Rough figures, taken from calculations and perturbed at random

According to approximate HSE06, a single Mg atom replacing Hf directly beside substitutional C on the O site in monoclinic HfO2 has a binding energy of the complex formed via C_O(+2) + Mg_Hf(-2) → C_O–Mg_Hf(0) of 2.35 eV. According to approximate HSE06, the N_O substitutional defect and Y on the Al sublattice on neighbouring sites in alpha-Al2O3 [R-3c] has a transition level below conduction band (+1/0) of 6.25 eV.